Machine-learning estimates, not calculations

cubic YIr2(110)/rock-salt MgO(100) junction by ML-estimated r²SCAN+rVV10 (remark: this method failed a lab check: work of separation) → work of interfacial separation 1.18 J/m^2
Fd-3m NdPt2(110) on P63/mmc Ti3AlC2(0001) by ML-estimated r²SCAN+rVV10 → work of interfacial separation 4.13 J/m^2
trigonal BaMg2P2(0001)/orthorhombic ThS2(001) junction by ML-estimated r²SCAN+rVV10 → work of interfacial separation 1.28 J/m^2
Pm-3m BaMoO3(110) on Pm-3m BaZrO3(110) by ML-estimated r²SCAN+rVV10 (remark: this method failed a lab check: work of separation) → work of interfacial separation 3.1 J/m^2
rock-salt KF(100)/cubic SrTiO3(110) junction by ML-estimated r²SCAN+rVV10 → work of interfacial separation 0.39 J/m^2
tetragonal Nb5Si3(101)/tetragonal W5Si3(101) junction by ML-estimated r²SCAN+rVV10 → work of interfacial separation 4.84 J/m^2
CuPd(110) on Al2O3(100) (β-gallia structure) by ML-estimated r²SCAN+rVV10 (remark: this method failed a lab check: a work of adhesion's change between two substrates) → work of separation (WoS) 0.78 J/m^2
orthorhombic Pt3Ge2(001)/rhombohedral MoB2(10-14) junction by ML-estimated r²SCAN+rVV10 → work of interfacial separation 2.49 J/m^2
V(110) on molybdite-type MoO3(100) by ML-estimated r²SCAN+rVV10 (remark: this method failed a lab check: a work of adhesion's change between two substrates) → work of separation (WoS) 4.15 J/m^2
Pm-3m YB6(111) on P-4m2 AlGaAs2(100) [zincblende (110)] by ML-estimated r²SCAN+rVV10 (remark: this method failed a lab check: work of separation) → work of interfacial separation 1 J/m^2
P4/nmm ZrS(001) on I4/mmm Y2BiO2(001) by ML-estimated r²SCAN+rVV10 → work of interfacial separation 1.64 J/m^2
Bi(0001) on rutile-type SnO2(110) by ML-estimated r²SCAN+rVV10 (remark: this method failed a lab check: a work of adhesion's change between two substrates) → work of separation (WoS) 0.7 J/m^2
Cr(110) on Sc-terminated aluminium diboride-type ScB2(11−21) by ML-estimated r²SCAN+rVV10 (remark: this method has passed no lab check, and failed one on pairs that react) → work of separation (WoS) 2.7 J/m^2
hexagonal Mg(0001)/defect chalcopyrite ZnAl2Se4(100) junction by ML-estimated r²SCAN+rVV10 (remark: this method failed a lab check: work of separation) → work of interfacial separation 0.52 J/m^2
hexagonal NbAu2(10-10)/hexagonal Zr5Al3C(10-11) junction by ML-estimated r²SCAN+rVV10 → work of interfacial separation 4.44 J/m^2
cubic NbN(100)/bcc Mo(110) junction by ML-estimated r²SCAN+rVV10 → work of interfacial separation 3.7 J/m^2
γ′-Cu3Al(001)/tetragonal PrOCl(001) junction by ML-estimated r²SCAN+rVV10 (remark: this method failed a lab check: work of separation) → work of interfacial separation 0.46 J/m^2
fluorite-type PtIn2(110)/tetragonal FePt(101) junction by ML-estimated r²SCAN+rVV10 → work of interfacial separation 2.69 J/m^2
P63/mmc PdTe(0001) on Imm2 Cu2GeTe3(101) by ML-estimated r²SCAN+rVV10 → work of interfacial separation 1.43 J/m^2
orthorhombic CrSBr(001)/α-CdP2(010) junction by ML-estimated r²SCAN+rVV10 → work of interfacial separation 0.25 J/m^2
B27-TiB(001)/hexagonal Pt2B(0001) junction by ML-estimated r²SCAN+rVV10 → work of interfacial separation 4.29 J/m^2
cubic LiCl(100)/InSe(0001) (P-6m2) junction by ML-estimated r²SCAN+rVV10 → work of interfacial separation 0.23 J/m^2
monoclinic Nb6C5(110)/monoclinic In2Ge2O7(111) junction by ML-estimated r²SCAN+rVV10 (remark: this method failed a lab check: work of separation) → work of interfacial separation 2.8 J/m^2
La(111) on M′-fergusonite-type YTaO4(010) by ML-estimated r²SCAN+rVV10 (remark: this method failed a lab check: a work of adhesion's change between two substrates) → work of separation (WoS) 1.22 J/m^2
hexagonal WC(10-10)/CrB-type TaB(010) junction by ML-estimated r²SCAN+rVV10 → work of interfacial separation 5.67 J/m^2
pyrite-type PdSb2(110)/cubic BN(110) junction by ML-estimated r²SCAN+rVV10 (remark: this method failed a lab check: work of separation) → work of interfacial separation 0.79 J/m^2
Rh(001) on RuB2(210) (ruthenium diboride structure) by ML-estimated r²SCAN+rVV10 (remark: this method has passed no lab check, and failed one on pairs that react) → work of separation (WoS) 4.45 J/m^2
Au(111) on MgF2(110) (rutile structure) by ML-estimated r²SCAN+rVV10 (remark: this method failed a lab check: a work of adhesion's change between two substrates) → work of separation (WoS) 0.45 J/m^2
Fm-3m YSb(100) on P21/m ZrS3(001) by ML-estimated r²SCAN+rVV10 (remark: this method failed a lab check: work of separation) → work of interfacial separation 0.38 J/m^2
orthorhombic FeAl3Si2(110)/β-TeO3(0001) junction by ML-estimated r²SCAN+rVV10 (remark: this method failed a lab check: work of separation) → work of interfacial separation 5.51 J/m^2
zircon-type ZrSiO4(100)/orthorhombic InVO4(010) junction by ML-estimated r²SCAN+rVV10 → work of interfacial separation 2.09 J/m^2
tetragonal Mo5Si3(101)/hexagonal Ta4AlC3(0001) junction by ML-estimated r²SCAN+rVV10 → work of interfacial separation 4.63 J/m^2